compound; space group; system; functional; remark; formation energy with the Fermi level at midgap [eV]
Cu3 Li1 Mg1 S7 Si2; Cc, no. 9; antisite lithium on the copper sublattice, at the chemical potential limit most favorable to the defect; ML-r²SCAN with HSE06 band edges; further charges may be stable; 0.0